Surrogate-model predictions for known or invented materials:

[ML-r2SCAN+rVV10] P63/mmc InGaO3(10-12) on Fd-3m Si(111) (remark: this method failed a lab check): work of separation = 2.60 J/m²
[ML-r2SCAN+rVV10] Cu3Au-type NbIr3(100) grown on cubic TaIr3(100), lattice match 3 (remark: this method failed a lab check): work of separation = 6.96 J/m²
[ML-r2SCAN+rVV10] cubic YIr2(111) grown on orthorhombic AlGaN2(010) [wurtzite (10-10)], lattice match 2 (remark: this method failed a lab check): work of separation = 2.91 J/m²
[ML-r2SCAN+rVV10] orthorhombic Cu3Sn(100) grown on trigonal SrMg2N2(0001) (remark: this method failed a lab check): work of separation = 1.13 J/m²